| crystal | space group | method | imaginary dielectric function ε<sub>2</sub> (interband only) at 5 eV |
|---|---|---|---|
| monoclinic Sc<sub>6</sub>CrGa<sub>8</sub>PIr<sub>2</sub>Pd<sub>4</sub> | P2<sub>1</sub>/m, No. 11 | ML-DFT (r2SCAN) | 9.0 |
| orthorhombic Zr<sub>3</sub>Nb<sub>7</sub>CrSi<sub>6</sub> | Fmmm, No. 69 | ML-DFT (r2SCAN) | 10.6 |
| cubic TiFePdZn | F-43m, No. 216 | ML-DFT (r2SCAN) | 7.74 |
| trigonal Nb<sub>4</sub>Zn<sub>4</sub>Pd<sub>15</sub>Au<sub>5</sub> | P3m1, No. 156 | ML-DFT (r2SCAN) | 6.78 |
| tetragonal AcAsS | P4/nmm, No. 129 | ML-DFT (r2SCAN) | 8.40 |
| hexagonal Ta<sub>2</sub>Mg<sub>3</sub>Zr | P6<sub>3</sub>/mmc, No. 194 | ML-DFT (r2SCAN) | 6.83 |
| tetragonal Ho<sub>3</sub>Cu<sub>2</sub>Ag | P4/mmm, No. 123 | ML-DFT (r2SCAN) | 7.22 |
| triclinic Mg<sub>6</sub>BaGa<sub>2</sub> | P1, No. 1 | ML-DFT (r2SCAN) | 1.87 |
| Tc2Ru3C | P-6m2 | ML-DFT (r2SCAN) | 12.0 |
| tetragonal Sr<sub>4</sub>Pd<sub>3</sub>Co | P4/mmm, No. 123 | ML-DFT (r2SCAN) | 3.16 |
| Mo2Nb5Au | I4/mmm | ML-DFT (r2SCAN) | 14.2 |
| orthorhombic Ag<sub>6</sub>GeSb | Pmm2, No. 25 | ML-DFT (r2SCAN) | 4.71 |
| monoclinic Ti<sub>2</sub>Al<sub>3</sub>Si<sub>4</sub> | P2<sub>1</sub>/c, No. 14 | ML-DFT (r2SCAN) | 14.2 |
| cubic TaWMoNb | F-43m, No. 216 | ML-DFT (r2SCAN) | 21.8 |
| monoclinic Hf<sub>6</sub>Ge<sub>2</sub>SeTe<sub>3</sub> | C2/m, No. 12 | ML-DFT (r2SCAN) | 10.8 |
| rhombohedral HoSc<sub>2</sub>SnSe<sub>2</sub> | R-3m, No. 166 | ML-r²SCAN+rVV10 | 7.25 |
| monoclinic Er<sub>4</sub>TiSb<sub>2</sub>Cl | P2/m, No. 10 | ML-r²SCAN+rVV10 | 8.16 |
| Li2PtIn | P4/nmm | ML-DFT (r2SCAN) | 4.28 |
| triclinic Ba<sub>25</sub>Ga<sub>2</sub>Ge<sub>3</sub>Ir<sub>15</sub>Rh<sub>10</sub> | P1, No. 1 | ML-DFT (r2SCAN) | 5.07 |
| LaPdRhAs2 | P4/nmm | ML-DFT (r2SCAN) | 8.03 |
| Ti2Mn3CoCu3Sn2 | Pm | ML-DFT (r2SCAN) | 9.2 |
| orthorhombic ZrBe<sub>6</sub>In<sub>2</sub>Ga<sub>3</sub>Ru<sub>12</sub> | Immm, No. 71 | ML-DFT (r2SCAN) | 8.7 |
| Ti2CSe | P63/mmc | ML-DFT (r2SCAN) | 11.1 |
| rhombohedral YScBiTe | R3m, No. 160 | ML-r²SCAN+rVV10 | 8.36 |